These calculated values have been blurred a little, so none is exact

| Crystal | Symmetry | System | Theory | Remark | Result |
|---|---|---|---|---|---|
| monoclinic ZrO2 | - | Ti_Zr-O_i complex | approximate HSE06 | - | binding energy of the neutral pair 0.35 eV |
| alpha-quartz GeO2 | P3121 | interstitial H beside a missing Ge atom | approximate HSE06 | v_Ge–H_i can rearrange into a lower defect; v_Ge can rearrange into a lower defect | binding energy for v_Ge(-2) + H_i(+1) → v_Ge–H_i(-1) 3.35 eV |
| zinc-blende GaAs | - | single C atom replacing As directly beside substitutional As on the Ga site | approximate HSE06 | - | fixed-charge binding energy for As_Ga(+2) + C_As(-1) → As_Ga–C_As(+1) 0.48 eV |
| 4H-SiC | P63mc | N_C-Si_C complex | approximate HSE06 | - | Fermi-level-dependent binding energy at the conduction band's bottom 0.3 eV |
| ZrSiO4 | I41/amd | nearest-neighbor pair of Y on the Zr site and an Y atom occupying a Zr site | approximate HSE06 | - | complex binding energy for total charge 0 0.32 eV |
| 2H-WSe2 | P63/mmc | Ta on the W site next to a W vacancy | approximate HSE06 | - | association energy for Ta_W(-1) + v_W(0) + h⁺ → Ta_W–v_W(0) 0.74 eV |
| crystalline InGaZnO4, with Ga and Zn ordered in rows | - | 1NN complex of substitutional F on the O site with F substituting for O | approximate HSE06 | - | binding energy of the neutral pair -0.61 eV |
| wurtzite AlN | - | nearest-neighbor pair of a vacant Al site and C replacing a N atom | approximate HSE06 | C_N–v_Al can rearrange into a lower defect; v_Al can rearrange into a lower defect | stabilization energy of the pair in C_N(-1) + v_Al(-2) → C_N–v_Al(-3) 0.24 eV |
| antiferrodistortive SrTiO3 | - | Mg on Ti's site next to Mg on Ti's site | approximate HSE06 | sensitive to the host's soft mode; the perfect host can distort, which the reference lacks; the host may rearrange around Mg_Ti–Mg_Ti(0); the host may rearrange around Mg_Ti(0) | defect-pair binding energy for Mg_Ti(0) + Mg_Ti(0) → Mg_Ti–Mg_Ti(0) -0.24 eV |
| monoclinic HfO2 | - | Sr on Hf's site next to W on Hf's site | approximate HSE06 | the host may rearrange around Sr_Hf–W_Hf(+2); the host may rearrange around Sr_Hf(0) | energy released by the reaction Sr_Hf(0) + W_Hf(+2) → Sr_Hf–W_Hf(+2) 0.29 eV |
| zincite (ZnO) | - | Cl_O-Na_Zn pair | approximate HSE06 | a level of Na_Zn may be missing | neutral complex dissociation energy 3.51 eV |
| monoclinic Ga2O3 | - | nearest-neighbor pair of the gallium vacancy and indium in place of one gallium atom | approximate HSE06 | In_Ga–v_Ga(-3) may not be converged; In_Ga–v_Ga can rearrange into a lower defect; v_Ga can rearrange into a lower defect | binding energy (positive if they attract) (Fermi level at the conduction band's bottom) -0.2 eV |
| diamond | - | As on C's site next to Mg on C's site | approximate HSE06 | - | complex binding energy with E_F at the valence band's top 1.56 eV |
| quartz (SiO2) | P3221 | C_O-Cu_i complex | approximate HSE06 | C_O–Cu_i(+3) may not be converged; the host may rearrange around C_O–Cu_i(+3) | energy released by the reaction C_O(+2) + Cu_i(+1) → C_O–Cu_i(+3) -1.92 eV |
| diamond cubic Si | Fd-3m | C atom at an interstitial site beside S on the Si site | approximate HSE06 | S_Si–C_i(0) can rearrange into a lower defect; S_Si–C_i(0) has rearranged away from the named sites; S_Si–C_i can rearrange into a lower defect | energy released by the reaction S_Si(0) + C_i(0) → S_Si–C_i(0) 3.08 eV |
| α-Al2O3 | - | C-on-Al substitution immediately neighbouring a vacancy on the Al sublattice | approximate HSE06 | C_Al–v_Al(-5) may not be converged; the host may rearrange around C_Al(-2); v_Al can rearrange into a lower defect | charge-conserving binding energy for C_Al(-2) + v_Al(-3) → C_Al–v_Al(-5) -1.17 eV |
| In0.5Ga0.5As, with In and Ga in alternate (001) planes (the real alloy is mostly random) | - | extra, interstitial H atom beside Sn at an In site | approximate HSE06 | - | binding energy associated with Sn_In(+1) + H_i(+1) + 2 e⁻ → Sn_In–H_i(0) 0.22 eV |
| molybdenite (MoS2) | P63/mmc | C on S's site next to W on Mo's site | approximate HSE06 | - | binding energy (positive if they attract) (between neutral defects) -0.45 eV |
| C-type Y2O3 | - | Hf_Y-Si_Y pair | approximate HSE06 | - | energy released by the reaction Hf_Y(-1) + Si_Y(-1) → Hf_Y–Si_Y(-2) 0.94 eV |
| fluorite CaF2 | - | one H atom in an interstitial position in the first coordination shell of one Y atom in place of a host Ca atom | approximate HSE06 | - | binding energy of the complex formed via Y_Ca(+1) + H_i(-1) → Y_Ca–H_i(0) 0.64 eV |
| wurtzite GaN | - | Mn_Ga substitutional defect paired with C at a site normally held by N at nearest-neighbour distance | approximate HSE06 | the host may rearrange around C_N(+3) | Fermi-level-dependent binding energy at the valence band's top 1.17 eV |
| bixbyite In2O3 | Ia-3 | one N atom in place of a host O atom as a nearest neighbour of the Ge-on-In substitution | approximate HSE06 | - | binding energy for Ge_In(+1) + N_O(-1) → Ge_In–N_O(0) 0.61 eV |
| SiGe, ordered as zinc blende (the real alloy is random) | - | substitutional Sb on the Si sublattice next to a F_i interstitial | approximate HSE06 | F_i can rearrange into a lower defect | binding energy with the Fermi level at the conduction band's bottom 0.26 eV |
| hexagonal La2O3 | - | single Al atom replacing La paired with one Y atom in place of a host La atom at nearest-neighbour distance | approximate HSE06 | the host may rearrange around Al_La–Y_La(+1) | complex binding energy for total charge +1 -0.38 eV |